ML estimates for materials that may not exist:

Ti3VN (space group Pm-3m)
functional: ML-DFT-r2SCAN
shear elastic modulus: 98 GPa

W3O7(PO4) (space group P212121)
functional: ML-r²SCAN+U
shear elastic modulus: 71 GPa

Cu2CdSiSe2S2 (space group P21)
functional: ML-DFT-r2SCAN
shear elastic modulus: 27.6 GPa

LiTi2O4 (space group Pnma)
functional: ML-r²SCAN+U
shear elastic modulus: 87 GPa

K4RbCaMgBr9 (space group P63mc)
functional: ML-r²SCAN+rVV10
shear elastic modulus: 8.3 GPa

K5PaO5 (space group Pm)
functional: ML-DFT-r2SCAN
shear elastic modulus: 18.8 GPa

CoCu3 (space group P-6m2)
functional: ML-DFT-r2SCAN
shear elastic modulus: 65 GPa

V3IrCu2 (space group Imma)
functional: ML-DFT-r2SCAN
shear elastic modulus: 86 GPa